Learned estimates of DFT results for possibly hypothetical materials (not simulated directly).

crystal  space group  system  theory  VBM depth below vacuum [eV]
MnGe(CaO3)2  R-3, No. 148  (10-14) face, from the bulk band edges  ML-HSE06 hybrid DFT  7.71
CaV4O6  C2/c, No. 15  (201) face, from the bulk band edges  ML-r2SCAN meta-GGA  2.97
AgGaTeS  Cc  (010) surface, from the bulk band edges  ML-HSE06 hybrid DFT  5.81
LaScO3  Pnma, No. 62  (001) face, from the bulk band edges  ML-r2SCAN meta-GGA  5.95
TeAsBr3  Cmc2_1, No. 36  (150) face, from the bulk band edges  ML-r²SCAN+rVV10  6.21
ScGaO3  Pna2_1, No. 33  (001) face, from the bulk band edges  ML-HSE06 hybrid DFT  7.98
BaCrO4  P2_1/c, No. 14  (001) face, from the bulk band edges  ML-r2SCAN meta-GGA  7.41
Mg2YAlTe5  Cmc2_1, No. 36  (010) face, from the bulk band edges  ML-r²SCAN+rVV10  5.87
Ni2MnGeO6  P1  (10-1) surface, from the bulk band edges  ML-r²SCAN+U  6.44
BaAlBO4  P2_1/c, No. 14  (21-1) face, from the bulk band edges  ML-HSE06 hybrid DFT  7.12
Sb2S3  C2/m, No. 12  (10-2) face, from the bulk band edges  ML-HSE06 hybrid DFT  5.74
K2Ag2SiS4  Fddd  (100) surface, from the bulk band edges  ML-HSE06 hybrid DFT  5.67
FeTe2O5Cl  P2_1/c, No. 14  (10-1) face, from the bulk band edges  ML-r²SCAN+U  6.96
C16H10N2OS  P-1, No. 2  (1-10) face, from the bulk band edges  ML-HSE06 hybrid DFT  5.72
Sr2SiO4  P2_1/c, No. 14  (010) face, from the bulk band edges  ML-HSE06 hybrid DFT  5.19
Cs3ReO5  Cmcm  (010) surface, from the bulk band edges  ML-HSE06 hybrid DFT  4.43